## Pnma PtSi(100) on 6H SiC(0001)B
ML-r2SCAN+rVV10 with HSE06 band edges results
remark: this method failed a lab check
hole Schottky barrier: 1.56 eV

## Sc₃Ni₃Bi₄ (I-43d)
ML-r2SCAN+rVV10 results
DOS at the Fermi level: 0.578 per eV per atom